These calculated values have been blurred a little, so none is exact

[approximate hybrid DFT (HSE06)] o-hafnium oxide (#29), Sr-vacancy pair (Sr(Hf)–V(O)): E_b (Sr(Hf)^{2-} + V(O)^{2+} ⇌ (Sr(Hf)-V(O))^{0}, energy released on pairing) = 1.8 eV